Estimated by a model fitted to DFT

{"formula": "TiO2(100) (P42/mnm)/Te2O5(10-1) (P21)", "xc": "estimated r2SCAN+rVV10", "work of separation [J m-2]": 0.7}
{"formula": "Pd(100) (Fm-3m)/CuInSe2(101) (I-42d)", "xc": "estimated r2SCAN+rVV10", "remark": "this method failed a lab check: work of separation", "work of separation [J m-2]": 2.2}
{"formula": "Rb2SnCl6(111) (Fm-3m)/Li2Te(111) (Fm-3m)", "xc": "estimated r2SCAN+rVV10", "work of separation [J m-2]": 0.27}
{"formula": "BaPd(111) (Cmcm)/Pt(110) (Fm-3m)", "xc": "estimated r2SCAN+rVV10", "work of separation [J m-2]": 3.23}
{"formula": "AuSn(10-11) (P63/mmc)/MgWO4(110) (P2/c)", "xc": "estimated r2SCAN+rVV10", "remark": "this method failed a lab check: work of separation", "work of separation [J m-2]": 0.41}
{"formula": "I41/amd Sn(100) on I4/mmm WSi2(110)", "xc": "estimated r2SCAN+rVV10", "work of separation [J m-2]": 1.72}
{"formula": "CoSi2(110) covered by W(110)", "xc": "estimated r2SCAN+rVV10", "remark": "this method has passed no lab check, and failed one on pairs that react", "work of separation [J m-2]": 4.63}
{"formula": "HfO2(110) (Fm-3m)/LiNbO2(0001) (P63/mmc)", "xc": "estimated r2SCAN+rVV10", "work of separation [J m-2]": 1.73}